# Neural-network predictions for known or invented materials

ML-DFT-r2SCAN run on Al17Fe6Ni9Pd (P4/mmm) finished: ρ0 × λ = 20.4 ×10⁻¹⁶ Ω m²
ML-DFT-r2SCAN run on Sn4Au2Ag (R-3m) finished: reflectance at the dip minimum = 72.3 %
ML-r2SCAN+U run on Pd3Co2O8 (Pm), at 300 K finished: median phonon group velocity (heat-carrying modes) = 3.34 km s⁻¹
ML-DFT-HSE06 run on O2H8PdF6 (I4/mmm) finished: predicted E_gap with SO coupling = 3.43 eV
ML-r2SCAN+rVV10 run on I-42m Zr3GeO8(001) on Fd-3m ZnGa2O4(100) finished: interface dipole = -0.49 eV
ML-r2SCAN+rVV10 run on BiH2Br (R-3m) finished: predicted smallest direct band-gap energy Eg,dir = 2.39 eV
ML-DFT-r2SCAN run on MgSiGeRuRh4 (R3m) finished: interband part of Im ε(ω) at a photon energy of 3 eV = 14.8
ML-r2SCAN+rVV10 with HSE06 band edges run on Ca2SrS3 (P-3m1), native sulfur interstitial, in the growth that favours it most (remark: further charges may be stable) finished: E_f(q = -1, EF = E_VBM) = 5.11 eV
ML-DFT-r2SCAN run on Ga5Ir (Amm2) finished: largest magnetic moment from the spin density integrated over an atomic sphere = 0.35 μ_B
ML-DFT-r2SCAN run on Au5AgMn6 (P2/m) finished: rms electron group velocity at EF = 5.68 ×10⁵ m/s
ML-r2SCAN+rVV10 run on Ca9La6Ru10 (I4/mmm) finished: interband part of Im ε(ω) at a photon energy of 1.5 eV = 22.1
ML-DFT-r2SCAN run on AuLa2Si (Amm2) finished: total DOS at the Fermi energy calculated with SOC = 0.66 per eV per atom